Machine-learning estimates, not calculations

monoclinic HfO<sub>2</sub> (P2<sub>1</sub>/c), potassium-tin pair (K<sub>Hf</sub>–Sn<sub>Hf</sub>) by surrogate HSE06 (remark: shallow levels aren't counted) => transition level above valence band (+1/0) 0.89 eV